Surrogate-model predictions

Within surrogate r2SCAN+rVV10, Fm-3m Ca(111)/Fm-3m KI(100) (remark: this method failed a lab check: work of separation) is found to have a separation work of 0.2 J m-2. Within surrogate r2SCAN+rVV10, Fm-3m CoSi2(111)/Im-3m W(100) is found to have a separation work of 5.1 J m-2. Fm-3m K2Pt(111) on R-3m Al4C3(0001) was studied in surrogate r2SCAN+rVV10, where its separation work equals 0.5 J m-2. Within surrogate r2SCAN+rVV10, Pm-3m PaIr3(100)/Fm-3m PrH2(111) is found to have a separation work of 3.5 J m-2. Within surrogate r2SCAN+rVV10, I4/mcm W2B(211)/Cmcm NiB(010) is found to have a separation work of 4.3 J m-2. P63/mmc Re(10-11)/Immm Sr2PdO3(001) was studied in surrogate r2SCAN+rVV10 (remark: this method failed a lab check: work of separation), where its separation work equals 1.7 J m-2. P63/mmc Tc(10-10)/Fd-3m YNi2(111) was studied in surrogate r2SCAN+rVV10, where its separation work equals 3.9 J m-2. Within surrogate r2SCAN+rVV10, Pnna BiTaO4(010)/R-3m RbDyS2(10-14) is found to have a separation work of 0.6 J m-2.